Approximate values: calculated results with some random noise added.

Estimated (-2/-1) defect level above the top of the valence band for Ti_{Al}–La_{Al} in alpha-Al2O3 (R-3c) (approximate r2SCAN): about 6.83 eV.
At the approximate HSE06 level, the impurity energy difference (Al0.25Ga0.75As bulk minus GaAs bulk) for Sc in place of Al or Ga at the interface of Al0.25Ga0.75As on GaAs(001) (1.56×10¹⁴ per cm²) is about -0.05 eV.
With approximate HSE06, the binding energy Eb (positive means attraction) for neutral pair from neutral constituents for Mg_{Al}–Ge_{Al} in wurtzite AlN (P63mc) is about 5.72 eV.
The (+3/+4) defect level above the top of the valence band for Ge on Y's site next to Si on Y's site in cubic Y2O3 (Ia-3) (remark: the host may rearrange around Ge_Y–Si_Y(+4)), according to approximate r2SCAN, is -0.1 eV.
The entry for migration of the Mg_{Zn}–v_{Zn} pair in ZnTe (F-43m, zinc-blende, charge state -2) records the approximate HSE06 energy barrier for three-dimensional migration as about 1.1 eV.
Result for Al- or Ga-site Mg at the Al0.5Ga0.5As-on-GaAs(001) interface (1.56×10¹⁴/cm²), approximate HSE06 level, dopant energy at the interface relative to that in bulk GaAs: about -0.04 eV.
For Mo with Si in solid solution (600 K), the approximate r2SCAN Gibbs energy of GB segregation is about -1.23 eV.
The dopant energy at the interface relative to that in bulk In0.5Al0.5P that approximate r2SCAN assigns to bismuth substituted for phosphorus at the interface of In0.5Al0.5P grown on In0.5Ga0.5P(001) (0.78×10¹⁴/cm²) is -0.18 eV.
Note that the approximate r2SCAN segregation energy per point defect for the Ru (10-11) GB in a 3× supercell with C at both interstitial site 2 and the large-volume substitutional site is -0.37 eV.
Modelling Zr on Hf's site next to interstitial Cu in monoclinic HfO2 (P21/c) with approximate r2SCAN, one finds that the metastable (0/+1) defect level above the top of the valence band is 4.28 eV.
